SbAs3Se6 (space group P2_1/m)
functional: ML-r2SCAN+rVV10 shifted to the HSE06 gap
589 nm birefringence: 1.23

Ca2PdGa3 (space group Cm)
functional: ML-r2SCAN
imaginary part of the interband dielectric function at 0.5 eV: 49

Na2AgSb (space group Cmcm), sodium self-interstitial (Na_i), at the chemical potential limit most favorable to the defect
functional: ML-r2SCAN+rVV10 with HSE06 band edges
remark: further charges may be stable
formation energy (charge 0, Fermi level at VBM): 1.37 eV

Hf2VO6 (space group P4_2/mnm)
functional: ML-r2SCAN+rVV10
energy advantage of parallel spin alignment over the best alternative arrangement: 0 meV per magnetic atom